Surrogate-model predictions

When interstitial Hf diffusion in zinc-blende gallium monophosphide (+2 charge state) is calculated with ML-estimated r²SCAN, the migration barrier is 1.58 eV.
When interstitial He diffusion in fcc elemental rhodium is calculated with surrogate r²SCAN, the migration barrier is 0.32 eV.
When Ba migration by the interstitial mechanism in Al2O3 in R-3c (corundum, charge +2) is calculated with ML-estimated r²SCAN, the migration barrier is 3.16 eV.
When migration of the Ta(Ti)–V(Ti) pair in rutile titanium(IV) oxide (-3 charge state) is calculated with ML-HSE, the migration barrier is 2.47 eV.
When interstitial Mn diffusion in zinc-blende cadmium(II) telluride (+2 charge state) is calculated with ML-estimated r²SCAN, the migration barrier is 0.54 eV.
We ran ML-estimated HSE on migration of the Sr(Ga)–V(Ga) pair in zinc-blende gallium monoarsenide (-4 charge state) and found that its migration barrier is 2.41 eV.
We ran estimated HSE on interstitial W diffusion in rutile tin(IV) oxide (+5 charge state) and found that its migration barrier is 1.43 eV.
When N migration by the interstitial mechanism in BAs in F-43m (zinc-blende, charge 0) is calculated with ML-r²SCAN, the migration barrier is 1.48 eV.
When migration of the Cd(La)–V(La) pair in hexagonal lanthanum sesquioxide (-3 charge state) is calculated with ML-predicted r²SCAN, the migration barrier is 1.64 eV.
We ran estimated r²SCAN on interstitial Br diffusion in zinc-blende gallium(III) antimonide (-1 charge state) and found that its migration barrier is 0.91 eV.
We ran ML-predicted r²SCAN on Fe migration by the interstitial mechanism in SiC in P63mc (4H, charge +1) and found that its migration barrier is 2.35 eV.
When interstitial Cr diffusion in ordered ferroelectric hafnium zirconate (neutral) is calculated with estimated r²SCAN, the migration barrier is 1.91 eV.
We ran ML-predicted r²SCAN on Se migration by the vacancy mechanism in ZnO in P63mc (wurtzite, on O's site, paired with a vacancy of O, charge 0) and found that its migration barrier is 2.76 eV.
When W migration by the vacancy mechanism in ZnTe in F-43m (zinc-blende, on Zn's site, paired with a vacancy of Zn, charge 0) is calculated with ML-predicted r²SCAN, the migration barrier is 1.73 eV.
We ran ML-r²SCAN on interstitial Ru diffusion in diamond-cubic germanium (+4 charge state) and found that its migration barrier is 1.25 eV.
We ran ML-predicted r²SCAN on interstitial Hf diffusion in β-gallium sesquioxide (+2 charge state) and found that its migration barrier is 1.83 eV.
When interstitial Ta diffusion in wurtzite aluminium nitride (neutral) is calculated with surrogate r²SCAN, the migration barrier is 1.56 eV.
When Zr migration by the interstitial mechanism in Y3Al5O12 in Ia-3d (garnet, charge +2) is calculated with surrogate r²SCAN, the migration barrier is 1.34 eV.
We ran ML-predicted r²SCAN on migration of the F(As)–V(As) pair in zinc-blende aluminium arsenide (+1 charge state) and found that its migration barrier is 2.55 eV.
We ran ML-predicted r²SCAN on interstitial B diffusion in bixbyite yttrium sesquioxide (+1 charge state) and found that its migration barrier is 1.55 eV.
We ran ML-r²SCAN on interstitial N diffusion in bcc columbium and found that its migration barrier is 1.27 eV.
When interstitial Ti diffusion in rhombohedral yttrium oxide fluoride (+2 charge state) is calculated with ML-estimated HSE, the migration barrier is 1.48 eV.
We ran ML-estimated r²SCAN on Si migration by the interstitial mechanism in LiTaO3 in R3c (rhombohedral, charge 0) and found that its migration barrier is 1.09 eV.
We ran estimated r²SCAN on interstitial Mg diffusion in monoclinic zirconium(IV) oxide (neutral) and found that its migration barrier is 2.22 eV.